ML-r2SCAN+rVV10 predicts that a two-layer Nb2Te6I slab (remark: this method failed a lab check) has a W_sep of 0.309 J/m². ML-DFT (r2SCAN) predicts that V2Ga5 on Ge(110) has a specific interface energy γi of 1.01 J/m². ML-r2SCAN+rVV10 with HSE06 band edges predicts that a MoS2 (0001) [P6_3/mmc]/GaAs (111)B [F-43m] stack has a valence band offset of MoS2 with respect to GaAs of -0.96 eV. ML-r2SCAN+rVV10 with HSE06 band edges gives a Se (10-10) [P3_121]/NaRhO2 (0001) [R-3m] stack a valence band offset of Se with respect to NaRhO2 of 0.09 eV. ML-r2SCAN+rVV10 predicts that Na8NpMnAs2Se12 (R3c, rhombohedral) has an electron effective mass of 3.3 m0. ML-hybrid DFT (HSE06) gives a Nb atom occupying an In lattice site in indium aluminum arsenide (InAl2As3) (Cc, monoclinic) (remark: further charges may be stable) an E(0/+1) - E_VBM of 0.51 eV. ML-DFT (r2SCAN) gives amorphous SiO2/HfO2 with a dipole layer of Ce oxide (remark: a learned potential made the glass; this method failed a lab check; the HfO2 is largely crystalline) a Vt shift of -0.486 V. ML-r2SCAN, from the Fermi surface predicts that La6Pd2O (P21/c) has a directionally averaged Drude plasma energy of 1.69 eV.